Surrogate-model predictions for materials that may not exist (not first-principles results):

Ba$_{3}$Mg$_{2}$N$_{3}$ (Cmcm) by ML-r2SCAN meta-GGA => cohesive energy 3.63 eV/atom
B$_{2}$Rh$_{2}$Sr (I4/mmm) by ML-r2SCAN meta-GGA => longitudinal sound speed 5.41 km/s
Ge$_{2}$S$_{4}$Si (P2$_{1}$/c), F incorporated on the S sublattice, Δμ at the growth limit of lowest defect ΔH$_{f}$ by ML-r2SCAN+rVV10 with HSE06 band edges (remark: further charges may be stable) => formation energy with Fermi level at valence band top (charge +1) -0.38 eV
B$_{4}$C$_{40}$Hf$_{6}$Na$_{3}$Y$_{2}$ (R3) by ML-r2SCAN meta-GGA => Young's modulus 187 GPa
Ca$_{2}$H$_{6}$LiMn (Fm-3m) by ML-r2SCAN meta-GGA => predicted least direct gap slope with log volume -0.84 eV
CdCu$_{2}$GeSSe$_{3}$ (Cm) by ML-HSE06 hybrid DFT => electronic polarisability 30.2 Å³ per formula unit
Tb<sub>4</sub>RuAl<sub>15</sub> (R-3m, #166) by ML-r2SCAN meta-GGA => reflectance (550 nm) 57.9 %
CaGe$_{2}$Re$_{2}$ (I4/mmm) by ML-r2SCAN meta-GGA => mean sound speed 2.70 km/s
CsGeS$_{4}$Tb (P2$_{1}$2$_{1}$2$_{1}$) by ML-r2SCAN+rVV10 => zero point energy 35.1 meV/atom
AuBaCa$_{4}$Zn$_{2}$ (R-3m) by ML-r2SCAN meta-GGA => absorption of a small sphere in water (400 to 700 nm) 48.8 μm²/μm³
glassy Zn₂₅.₃Ge₇In₇Ga₄.₄O₅₆.₃ by ML-r2SCAN+rVV10 (remark: a learned potential made the glass) => mean coordination of the cations 4.50
CoGeTa$_{4}$ (Cmme) by ML-r2SCAN meta-GGA => states at Fermi level with spin-orbit coupling 0.66 per eV per atom
CuGaTe$_{2}$(110)/Ge(111) by ML-r2SCAN+rVV10 => interface dipole -0.34 eV
Rb<sub>2</sub>KRhCl<sub>6</sub> (P-3m1, #164) by ML-r2SCAN+SOC => conduction spin splitting coefficient α 0.0000 eV Å
FeGe$_{2}$Pt (Pmc2$_{1}$) by ML-r2SCAN meta-GGA => density 10.8 g/cm³
CuLaSbSe$_{4}$ (Imma) by ML-r2SCAN meta-GGA => isochoric specific heat at 298 K 0.266 J/(g K)